Mg2Po3O8 (C2/m); ML-r²SCAN; effective mass of holes 1.83 mₑ
AlLaSe3 (C2/m), point defect Eu_Al; ML-HSE (remark: further charges may be stable); (0/-) level relative to the valence band maximum 0.81 eV
GaLaN (P4/nmm), (1 1 0) facet; ML-r²SCAN; E_vac − E_F 2.45 eV
Nb(110) on TaB(101) (CrB structure); ML-r2SCAN+rVV10 (remark: this method failed a lab check); ideal work of separation (W_sep) 4.62 J m-2
amorphous Ge–As–Se (38 at.% Ge, 42 at.% As and 20 at.% Se); ML-r²SCAN (remark: a learned potential made the glass); ε(0) 19.2
Sr3CaSiGeB4O14 (P-1); ML-r2SCAN+rVV10; bulk elastic modulus 108 GPa
FeMg30SrO32 (P4/mmm), point defect V_O^{0}, O-rich chemical potentials; ML-r2SCAN+U; formation enthalpy 6.59 eV
TlI (Pm-3m), (211) surface; ML-r2SCAN+rVV10; ionisation energy 5.72 eV
amorphous SrSiLaOx (Sr:Si:La = 65:24:11); ML-HSE (remark: a learned potential made the glass); predicted E_g (with band tails) 4.59 eV
Cu(111)/rock salt-type LiF(001) stack; ML-r2SCAN+rVV10 (remark: this method failed a lab check); ideal work of separation (W_sep) 0.37 J m-2
NbPOCl8 (Cc); ML-r2SCAN+rVV10; predicted E_g 2.88 eV
HfMoZn4 (F-43m); ML-r²SCAN; predicted E_g 0.00 eV
Mg2LaP2 (P-3m1), (01-12) facet; ML-r²SCAN; γ_surf 0.79 J m-2
SnCaSiO (P4/nmm); ML-HSE; predicted E_g 0.00 eV
c-BN(110) with a Tm overlayer; ML-r2SCAN with HSE06 band edges (remark: this method failed a lab check; 4f levels left out); n-type SBH 3.16 eV
CeCs3F7 (Cm); ML-r²SCAN; effective mass of holes 17.2 mₑ
SnCeSr2O6 (P21/c); ML-r2SCAN, quasi-harmonic to first order; average linear CTE at 300 K (r2SCAN) 8.1 10⁻⁶/K
amorphous HfSiO4/Ta3Ag interface, interfacial oxygen 4.5 nm⁻²; ML-r²SCAN (remark: a learned potential made the glass); unrelaxed work of separation 1.62 J m-2
La2Ni3P4 (P-4m2), (001) surface; ML-r2SCAN+rVV10; E_vac − E_F 3.12 eV
lead aluminate (PbAl2O4) (Cmcm), O vacancy (V_O) diffusion, ion charge: -2, path: the easiest; ML-r2SCAN on a learned potential's paths; E_mig 0.74 eV
TcHfSr2O6 (Fm-3m), point defect V_Hf; ML-r2SCAN with HSE06 band edges (remark: further charges may be stable); (0/-) level relative to the valence band maximum 0.75 eV
Ag3Ni6Mn2Sc8 (P-3m1); ML-r²SCAN; predicted E_g 0.00 eV
single-layer GaS contacted by Mo(111); ML-r2SCAN+rVV10 with HSE06 band edges (remark: this method failed a lab check); n-type SBH 1.00 eV
SrSe2O6 (Cmcm), point defect Cl_O, in the growth environment that most promotes this defect; ML-r2SCAN with HSE06 band edges (remark: further charges may be stable); defect formation energy with E_F halfway between the VBM and CBM 1.95 eV
Ba3BP3O12 (Ibca); ML-r²SCAN; effective mass of holes 11.5 mₑ
Ti4Ge3Si (P21/m), (0 0 1) facet; ML-r²SCAN; E_vac − E_F 4.17 eV
PbAg2GeSe4 (I222); ML-GW (G0W0@r2SCAN); predicted E_g 0.88 eV
RbAuHfSeTe2 (Cmcm); ML-HSE; predicted E_g 0.56 eV
KAlO2 (I41/amd), neutral O vacancy, O-rich; ML-r²SCAN; formation enthalpy 6.58 eV
Ga4Sr3O9 (P-1), point defect H_i; an ML model of the study of a defect (r2SCAN, against HSE06's band edges) (remark: further charges may be stable); formation energy of the defect with the Fermi level at mid-gap, under growth conditions that favour it 0.14 eV
W3Sr5O14 (Cc), temperature: 300; ML-r²SCAN; Tr(κ_L)/3 of the isotopically pure material at 300 K (BTE, r2SCAN functional) 1.15 W/(m K)
WLaSr3N5 (P1); ML-HSE; predicted E_g 2.51 eV